amorphous Si72Al28 oxynitride with 37% N by ML-r²SCAN (remark: a learned potential made the glass) -> formation energy -2.18 eV/atom